Machine-learning estimates for known or invented materials:

With ML-r²SCAN+rVV10, we obtain for TaBa2SbP2 in Pnma, orthorhombic a formation energy of -1.05 eV/atom.

With ML-r2SCAN, we obtain for GaTiMgB3 in P21, monoclinic a bulk modulus of 145 GPa.

With ML-r²SCAN+rVV10, we obtain for amorphous W69C31 oxide (remark: a learned potential made the glass) a density of 4.80 g/cm³.

With ML-r²SCAN+rVV10, we obtain for GeSb2Se5 in P21/c an electron effective mass of 0.59 m_e.

With ML-r2SCAN, we obtain for amorphous SiO2/HfO2 with a mixed-oxide dipole layer (75% Nd, 25% Mo) (remark: a learned potential made the glass; this method failed a lab check; the HfO2 is largely crystalline) a threshold shift of -0.445 V.

Calculations on AlFe5Si4 in P4/mmm, tetragonal with ML-r2SCAN yield a formation energy of -0.33 eV/atom.

With ML-r2SCAN, we obtain for GaZn2AlLa6B2 in C2, monoclinic a bulk modulus of 47.1 GPa.

With ML-r2SCAN, we obtain for crystalline W3HfN4 on amorphous ZrO2 with 2 O/nm² between them (remark: a learned potential made the glass) a unrelaxed work of separation of 3.91 J/m².

Calculations on Sn8MnY4 in Pmm2, orthorhombic with ML-r2SCAN yield a bulk modulus of 62 GPa.

With ML-BEEF-vdW, on RPBE's structures, we obtain for a (010) slab of GaPaCsAs3 in Pca21, orthorhombic an adsorption energy of N by BEEF-vdW of 1.03 eV.

Calculations on the (11-20) surface of Mo2Te3Se in P-6m2 (from the bulk band edges) with ML-HSE06 yield an ionization potential of 5.07 eV.

With ML-r2SCAN, we obtain for a (130) slab of Rh2PaBa2KO8 in Immm, orthorhombic (from the bulk band edges) an ionization potential of 3.67 eV.